Machine-learning estimates, not calculations

{"compound": "Mo3Te4 (10-11)/Ta5B6 (010)", "method": "surrogate r2SCAN+rVV10", "work of separation [J m⁻²]": 1.5}
{"compound": "Na (110) on an YVO4 (110) substrate", "method": "surrogate r2SCAN+rVV10", "remark": "this method failed a lab check: a work of adhesion's change between two substrates", "work of separation [J m⁻²]": 0.7}
{"compound": "TaB (010)/LaSn3 (100)", "method": "surrogate r2SCAN+rVV10", "work of separation [J m⁻²]": 3.5}
{"compound": "I4/mmm Gd2BiO2(101) on R-3m MoB2(01-12)", "method": "surrogate r2SCAN+rVV10", "work of separation [J m⁻²]": 2.3}
{"compound": "Pm-3m Sc3InN(110) on P63/mmc Hf(10-10)", "method": "surrogate r2SCAN+rVV10", "work of separation [J m⁻²]": 2.4}
{"compound": "OsSb2 (110)/ZnF2 (110)", "method": "surrogate r2SCAN+rVV10", "work of separation [J m⁻²]": 0.5}
{"compound": "Al (111) on a TiO2-terminated BaTiO3 (001) substrate", "method": "surrogate r2SCAN+rVV10", "remark": "this method failed a lab check: a work of adhesion's change between two substrates", "work of separation [J m⁻²]": 1.5}
{"compound": "Ni3Sn4 (100)/CaI2 (0001)", "method": "surrogate r2SCAN+rVV10", "remark": "this method failed a lab check: work of separation", "work of separation [J m⁻²]": 0.5}
{"compound": "Zr9S2 (001)/Nb (110)", "method": "surrogate r2SCAN+rVV10", "work of separation [J m⁻²]": 3.7}
{"compound": "I4/mcm Ta2Si(112) on Fm-3m Ca(111)", "method": "surrogate r2SCAN+rVV10", "work of separation [J m⁻²]": 2.2}
{"compound": "Ta2N (11-2-1)/SrAg5 (10-10)", "method": "surrogate r2SCAN+rVV10", "work of separation [J m⁻²]": 2.3}
{"compound": "SnTe (110)/HfGeTe4 (010)", "method": "surrogate r2SCAN+rVV10", "work of separation [J m⁻²]": 0.2}